Learned estimates of DFT results (not calculations).

With ML-r²SCAN, we obtain for RhZn2 (Cmcm) a K/μ of 2.41.
With ML-r²SCAN+rVV10, we obtain for C4F6N2O6 (P-1, triclinic) a K/μ of 1.98.